Machine-learning estimates, not calculations

| compound | theory | remark | result |
|---|---|---|---|
| CrB4(100) on MgGeP2(100) | ML-r²SCAN+rVV10 | this method failed a lab check: work of separation | ideal work of separation (W_sep) 2.92 J m⁻² |
| P63/mcm Ta5N6(10-10) on P21212 Pd7Se4(100) | ML-r²SCAN+rVV10 | - | ideal work of separation (W_sep) 3.13 J m⁻² |
| Ti3O(0001) on Pb(100) | ML-r²SCAN+rVV10 | - | ideal work of separation (W_sep) 2.3 J m⁻² |
| MnAs(10-10) on TlInS2(0001) | ML-r²SCAN+rVV10 | this method failed a lab check: work of separation | ideal work of separation (W_sep) 0.39 J m⁻² |
| V3Sb(100) on SiO2(001) [I-42d] | ML-r²SCAN+rVV10 | this method failed a lab check: work of separation | ideal work of separation (W_sep) 3.46 J m⁻² |
| ThRh3(100) on InAs(100) | ML-r²SCAN+rVV10 | this method failed a lab check: work of separation | ideal work of separation (W_sep) 3.9 J m⁻² |
| ZrN(100) on YPt2(110) | ML-r²SCAN+rVV10 | - | ideal work of separation (W_sep) 2.32 J m⁻² |
| Fm-3m TiN(100) on Fd-3m LiZn(100) | ML-r²SCAN+rVV10 | - | ideal work of separation (W_sep) 2.04 J m⁻² |
| Co2MnSn(111) on TiC(100) | ML-r²SCAN+rVV10 | - | ideal work of separation (W_sep) 3.53 J m⁻² |
| Cu(100) on CaNb2O6(100) | ML-r²SCAN+rVV10 | this method failed a lab check: work of separation | ideal work of separation (W_sep) 0.39 J m⁻² |
| CoPt(001) on TbZn(111) | ML-r²SCAN+rVV10 | - | ideal work of separation (W_sep) 4.27 J m⁻² |
| Im-3m Fe(110) on P2/c YTaO4(11-1) | ML-r²SCAN+rVV10 | this method failed a lab check: work of separation | ideal work of separation (W_sep) 1.38 J m⁻² |
| InTaO4(−111) with a CuZn(110) overlayer | ML-r²SCAN+rVV10 | this method failed a lab check: a work of adhesion's change between two substrates | separation work 1.06 J m⁻² |
| Cu3Al(021) on K(110) | ML-r²SCAN+rVV10 | - | ideal work of separation (W_sep) 1.13 J m⁻² |
| cubic SrZrO3(110) on trigonal SiO2(01-11) | ML-r²SCAN+rVV10 | - | ideal work of separation (W_sep) 2.51 J m⁻² |
| Cr(100) on CaTi2O4(001) | ML-r²SCAN+rVV10 | - | ideal work of separation (W_sep) 2.09 J m⁻² |
| TiRu(100) on TaTe4(100) | ML-r²SCAN+rVV10 | - | ideal work of separation (W_sep) 2.46 J m⁻² |
| MnSb(10-11) on Ti8C5(01-12) | ML-r²SCAN+rVV10 | - | ideal work of separation (W_sep) 2.68 J m⁻² |
| SrHg(110) on RuSb2(010) | ML-r²SCAN+rVV10 | this method failed a lab check: work of separation | ideal work of separation (W_sep) 1.46 J m⁻² |
| P-62m Pt2Ge(10-10) on Fm-3m NbN(100) | ML-r²SCAN+rVV10 | - | ideal work of separation (W_sep) 2.39 J m⁻² |
| WSi2(101) on Ti3InN(110) | ML-r²SCAN+rVV10 | - | ideal work of separation (W_sep) 4.8 J m⁻² |
| Ti2N(110) on NiAl(110) | ML-r²SCAN+rVV10 | - | ideal work of separation (W_sep) 3.39 J m⁻² |
| CrB(010) on Li3PO4(100) | ML-r²SCAN+rVV10 | this method failed a lab check: work of separation | ideal work of separation (W_sep) 0.88 J m⁻² |
| P4/mmm MnPd(110) on P42/nmc ZrO2(101) | ML-r²SCAN+rVV10 | this method failed a lab check: work of separation | ideal work of separation (W_sep) 1.32 J m⁻² |